Estimated by a model fitted to DFT

Calculations on the Mo_Ga-Ti_Ga complex in β-Ga2O3 with ML-HSE06 yield a binding energy (positive if they attract) (between neutral defects) of 0.05 eV.

Calculations on the nearest-neighbour configuration of a single As atom replacing N and a single Cl interstitial in h-BN with surrogate HSE06 yield a binding energy associated with As_N(0) + Cl_i(0) → As_N–Cl_i(0) of 0.93 eV.

Calculations on the F interstitial and the Mg-on-Be substitution on neighbouring sites in wurtzite BeO with ML-HSE06 yield a charge-neutral pair binding energy of 0.71 eV.

With estimated HSE06, we obtain for the Ag_Al-K_Al pair in α-Al2O3 a neutral-state association energy of 1.47 eV.

With ML-estimated HSE06, we obtain for an extra, interstitial oxygen atom beside an extra, interstitial carbon atom in rutile TiO2 a defect-pair binding energy for C_i(-1) + O_i(-2) → C_i–O_i(-3) of 0.34 eV.

Calculations on Sc occupying one Ge site and one Zn atom in place of a host Ge atom on neighbouring sites in rutile GeO2 with ML-estimated HSE06 yield a binding energy in the neutral charge state of 0.92 eV.

With ML-HSE06, we obtain for substitutional In on the Ga site in the first coordination shell of Mn occupying one In site in InGaZnO4 (P2/m) (an ordered alloy) a stabilization energy of the pair in In_Ga(0) + Mn_In(+2) → In_Ga–Mn_In(+2) of 0.04 eV.

With surrogate HSE06, we obtain for Al on Si's site next to interstitial Li in Si2N2O (Cmc21) a binding energy for E_F pinned at the valence band's top of 0.29 eV.

Calculations on substitutional vanadium complexed with interstitial chlorine in c-Si with surrogate HSE06 yield a pairing energy ((vanadium_Si-Cl_i)× from vanadium_Si′ + Cl_i•, energy cost of separating the pair) of 1.47 eV.

With surrogate HSE06, we obtain for the Lu_Si-S_O complex in α-quartz SiO2 a binding energy associated with Lu_Si(+1) + S_O(+2) + h⁺ → Lu_Si–S_O(+4) of 4.56 eV.

Calculations on K in place of one La atom beside As on the La site in rhombohedral LaAlO3 with ML-predicted HSE06 yield a binding energy associated with As_La(-4) + K_La(-2) → As_La–K_La(-6) of -1.03 eV.

Calculations on one Co atom in an interstitial position and a vacant La site side by side in A-type La2O3 with surrogate HSE06 yield a binding energy associated with v_La(-1) + Co_i(+3) → v_La–Co_i(+2) of 2.4 eV.

With estimated HSE06, we obtain for C on Ge's site next to Ga on Si's site in zinc-blende SiGe (F-43m) (an ordered alloy) a binding energy (positive if they attract) (between neutral defects) of 0.35 eV.

Calculations on the Mo_Ga-V_P complex in zinc-blende GaP (F-43m) with ML-HSE06 yield a binding energy (attraction positive) for Mo_Ga(-1) + v_P(-1) → Mo_Ga–v_P(-2) of 1.74 eV.

Calculations on Mo on In's site next to Sr on In's site in zinc-blende InP (F-43m) with ML-estimated HSE06 yield a binding energy associated with Mo_In(+1) + Sr_In(-1) → Mo_In–Sr_In(0) of 0.48 eV.

With ML-estimated HSE06, we obtain for a N_O substitution next to Te at an O site in rock-salt MgO an association energy for N_O(0) + Te_O(+2) → N_O–Te_O(+2) of 1.76 eV.

With surrogate HSE06, we obtain for a Co_i interstitial beside phosphorus substituting for hafnium in HfZrO4 (Pc) (an ordered alloy) a complex binding energy, P_Hf(+1) + Co_i(0) → P_Hf–Co_i(+1) of 1.03 eV.

With surrogate HSE06, we obtain for the Se_O-Ta_Ce pair in ceria (CeO2) (Fm-3m) a reaction energy gain for Se_O(+2) + Ta_Ce(+1) → Se_O–Ta_Ce(+3) of 0.57 eV.

With ML-estimated HSE06, we obtain for the Sc_Si-Ni_i complex in 4H-SiC (P63mc) an energy gain upon Sc_Si(-1) + Ni_i(+1) → Sc_Si–Ni_i(0) of 1.09 eV.

With ML-HSE06, we obtain for gallium at an yttrium site next to nitrogen on the oxygen site in bixbyite Y2O3 a charge-conserving binding energy for Ga_Y(0) + N_O(0) → Ga_Y–N_O(0) of 0.71 eV.

With estimated HSE06, we obtain for a single Y atom replacing Si immediately neighbouring substitutional Ga on the O site in HfSiO4 (I41/amd) a binding energy for Ga_O(+1) + Y_Si(-1) → Ga_O–Y_Si(0) of 1.76 eV.

Calculations on Sn at a Hf site beside C substituting for Hf in m-HfO2 with ML-predicted HSE06 yield a defect-pair binding energy for C_Hf(0) + Sn_Hf(0) → C_Hf–Sn_Hf(0) of 0.41 eV.

With ML-predicted HSE06, we obtain for substitutional Mg on the Al site immediately neighbouring W substituting for Al in wurtzite AlN an energy released by the reaction Mg_Al(-1) + W_Al(+1) → Mg_Al–W_Al(0) of 0.57 eV.

Calculations on B on Zn's site next to interstitial vanadium (V, which isn't a vacancy) in ZnTe (F-43m) with estimated HSE06 yield an E_bind for B_{Zn} (q = +1) + vanadiumᵢ (q = +2) -> (B_{Zn}-vanadiumᵢ) (q = +3) (energy cost of separating the pair) of -0.38 eV.